Estimates, from a fitted model

For each compound: ML-estimated Debye θ [kelvin]; ML-estimated room-temperature thermal conductivity [W m⁻¹ K⁻¹]; ML-estimated linear thermal expansion coefficient [10⁻⁶ K⁻¹]
CrGe3Te6, 177, 1.1, 15
ErMgPd, 204, 16, 16
Bi0.04Na2OSb1.96Ti2, 207, 1.7, 21
K0.9Ba0.1SbO3, 397, 3.2, 15
Ta2Sn, 267, 12, 8
TaNb8, 261, 42, 7.4
Ga3Sb, 227, 19, 15
Sm5Cd3, 173, 8, 15
Sr2ZnTe0.8W0.2O6 [I4/m], 386, 2.3, 12
Li0.88Nb3O1.1N2.9, 455, 18, 9
CdRh3C, 334, 21, 9
Fe2.64GeTe1.8S0.2, 224, 3.8, 15
Pt7As4, 216, 13, 11
Rh0.95Au0.05 [Fm-3m], 443, 100, 9
Fe0.58Ni0.42 [Fm-3m], 379, 69, 11
NbReGe, 317, 7.8, 7.9
Si0.8Ge0.2O2, 522, 4.1, 11
MnPO, 472, 6.4, 12
PrAl2Pd2 [P4/nmm], 222, 19, 13
CuRh2Se3.9Te0.1, 196, 1.9, 10
Zn3Ga2, 323, 53, 21
BaSi3, 337, 9, 13
BaNi2S2, 283, 7.9, 17
Ti0.78Nb0.22, 244, 13, 9